Values estimated by a neural network for materials that may not exist:

## Co in Im-3m, dilute Ba solute
ML-r²SCAN results
heat of solution from its element: 5.90 eV

## monolayer ZrNCl on NbC(100)
ML-r2SCAN+rVV10 with HSE06 band edges results
remark: this method failed a lab check
electron barrier: 0.06 eV